In place of calculations or measurements, all entries below give a machine-learned model's estimate of what the named method would yield. Some random noise has been added.

With the surrogate HSE06 functional, the defect-pair binding energy (all species neutral, positive for attraction) for an interstitial O atom adjacent to the As_Mg substitutional defect in rock-salt MgO works out to 5.0 eV.
If surrogate HSE06 is used for Ga occupying one W site and an interstitial Cr atom in adjacent positions in the bulk 2H-WSe2 lattice, the resulting binding energy (energy released when two neutral defects form a neutral pair) is 2.7 eV.
With surrogate r2SCAN, the dopant segregation energy (positive if the dopant prefers the semiconductor interior to every interface site) for the Al_i defect at the boundary between Ge(001) and a film of ZrSi (FeB type) (remark: an idealized interface) is -3.2 eV.
Property: relaxed work of separation; system: the Ag(111)/Ti-ended 211 MAX-type Ti2SC(0001) interface with N at a coverage of 2/3 ML (remark: this method has passed no lab check, and failed one on pairs that react); surrogate r2SCAN+rVV10 value: 1.25 J/m².
For a system consisting of Mo(110)/V-ended V3Si(001) (A15 structure) with 10.3 atoms of H per square nanometre between film and substrate (remark: this method has passed no lab check, and failed one on pairs that react), the surrogate r2SCAN+rVV10 work of separation (relaxed, with the impurity staying on whichever surface gives the lower energy) is 3.63 J/m2.
The surrogate r2SCAN value of the interfacial segregation energy for substitutional As on the Ge site at the PtGe2 (CaCl2 type)/Ge(111) interface (remark: an idealized interface) is -1.03 eV.
Property: film-substrate work of separation (including relaxation, with the impurity remaining on the surface where it is more stable); system: the Ir(111)/MoB2(10-14) (rhombohedral MoB2 structure) stack with 2.9e14 atoms/cm² of B between the layers (remark: this method has passed no lab check, and failed one on pairs that react); surrogate r2SCAN+rVV10 value: about 4.4 J/m².
With the surrogate HSE06 functional, the binding energy (neutral pair relative to its separate neutral parts, positive if bound) for Pt at an interstitial site next to N substituting for O in ZrO2 (P21/c) works out to 3.7 eV.
Going by surrogate r2SCAN+rVV10, the work of separation (relaxed separated slabs minus the joined interface, per unit area, with the impurity on its preferred side) for the Pd(111)/tugarinovite-type MoO2(100) boundary decorated with N at 2/3 monolayer coverage (remark: this method has passed no lab check, and failed one on pairs that react) should be 0.2 J/m².
With surrogate HSE06, the binding energy (separated minus paired, all defects neutral) for an extra Zr atom between lattice sites and Ba on the Si sublattice on neighbouring sites in Si (Fd-3m) is 2.77 eV.
At the surrogate HSE06 level, the neutral-pair binding energy for a pair of adjacent defects in monolayer MoS2 comprising a single vanadium adatom and the La_Mo substitutional defect is about 1.9 eV.
We report the surrogate r2SCAN relaxed work of adhesion for the Pd(111)/tetragonal zirconia-type HfO2(101) interface with Mn at 4.5 atoms per nm² (remark: not checked against measurements) as 1.0 J/m².
With exchange and correlation described by surrogate HSE06, the defect-pair binding energy for a complex of the Nb_Ge substitutional defect and substitutional Ti on the Ge site at nearest-neighbour separation in Ge (Fd-3m) (remark: all defects neutral) is about 0.5 eV.
Applied to a vacant site bordered by one S in substitutional positions in germanium with Pt at an interstitial site attached, surrogate HSE06 gives the trap binding energy (last interstitial only, all species neutral, positive if trapped) as 3.2 eV.
